Surrogate-model predictions

## wurtzite ZnO (space group P63mc), C_O-P_Zn pair
estimated HSE06 results
defect-pair binding energy for C_O(-1) + P_Zn(+3) → C_O–P_Zn(+2): 2.78 eV

## baddeleyite-type HfO2, O_i defect directly beside the Hf monovacancy
ML-estimated HSE06 results
defect-pair binding energy for v_Hf(0) + O_i(+1) → v_Hf–O_i(+1): 2.09 eV

## 4H-SiC (space group P63mc), O substituting for C paired with a Sb atom occupying a C site
ML-predicted HSE06 results
binding energy (positive if they attract) (Fermi level at the conduction band's bottom): 1.38 eV

## InGaZnO4 (space group P2/m), Al on the Ga site paired with Be on the Zn site, an ordered alloy
surrogate HSE06 results
binding energy (positive if they attract) (between neutral defects): -0.01 eV

## wurtzite GaN, single N vacancy with the Y_Ga substitutional defect as its nearest neighbour
ML-HSE06 results
binding energy, neutral complex from neutral partners: 0.85 eV

## α-quartz SiO2, complex of a carbon atom occupying a silicon site and niobium in place of one silicon atom
ML-predicted HSE06 results
binding energy with pair and constituents neutral: 0.98 eV

## β-Ga2O3, first-neighbour pair formed by Ta occupying one Ga site and the N_i defect
ML-HSE06 results
binding energy of the neutral pair: 2.1 eV

## bixbyite In2O3 (space group Ia-3), one Mo atom in place of a host In atom adjacent to one Mo atom in place of a host In atom
surrogate HSE06 results
binding energy (attraction positive) for Mo_In(+1) + Mo_In(+2) → Mo_In–Mo_In(+3): -0.38 eV

## monoclinic ZrO2, 1NN complex of Be occupying one Zr site with Sc substituting for Zr
ML-HSE06 results
reaction energy gain for Be_Zr(+1) + Sc_Zr(-1) → Be_Zr–Sc_Zr(0): 0.88 eV

## α-Al2O3 (space group R-3c), interstitial Cl next to interstitial Ni
surrogate HSE06 results
binding energy (positive if they attract) (Fermi level at mid-gap): 0.81 eV

## h-BN (space group P63/mmc), complex of oxygen replacing a nitrogen atom and a Fe_i interstitial
ML-HSE06 results
binding energy (positive if they attract) (Fermi level at the conduction band's bottom): 2.9 eV

## wurtzite AlN (space group P63mc), substitutional Nb on the Al site next to one Be atom in an interstitial position
ML-estimated HSE06 results
pair binding energy at total charge +2: 0.81 eV

## diamond cubic Si (space group Fd-3m), interstitial C next to interstitial vanadium (V, which isn't a vacancy)
ML-estimated HSE results
binding energy (positive if they attract) (C_i(0) + vanadium_i(0) → C_i–vanadium_i(0)): 2.29 eV

## β-Si3N4, Ge occupying one Si site with an interstitial Fe atom as its nearest neighbour
ML-HSE06 results
pair binding energy for a Fermi level at mid-gap: 0.14 eV